Properties predicted by machine learning for real and hypothetical materials:

crystal & symmetry & functional & result \\
\hline
SbIn(BO3)2 & R-3 & ML-r2SCAN & dimensionless Fröhlich hole–phonon coupling constant 6 \\
Fe$_3$Ag$_2$W$_4$ & No. 12 & ML-r2SCAN & T$_{Debye}$ 300 K \\